Machine-learning estimates, not calculations

{"compound": "monoclinic HfO2", "system": "Be in place of one Hf atom next to Re in place of one Hf atom", "method": "ML-estimated HSE06", "pair binding energy (Be_Hf(0) + Re_Hf(+3) → Be_Hf–Re_Hf(+3)) [eV]": 0.58}